Estimated by a model fitted to DFT

We ran estimated r2SCAN+rVV10 on a Fm-3m Pb(100)/Pm-3m Ti$_{3}$InN(100) stack and found that its W$_{sep}$ is 1.83 J m⁻².
When an Im-3m Nb(100)/I4/mmm TiH$_{2}$(112) stack is calculated with estimated r2SCAN+rVV10, the W$_{sep}$ is 2.77 J m⁻².
When tetragonal K2PtCl4(001) covered by vacancy-ordered double perovskite Cs2ZrCl6(100) is calculated with estimated r2SCAN+rVV10, the W$_{sep}$ is 0.49 J m⁻².
We ran estimated r2SCAN+rVV10 on a P-3m1 PtTe$_{2}$(0001)/Fm-3m VN(100) stack and found that its W$_{sep}$ is 0.79 J m⁻².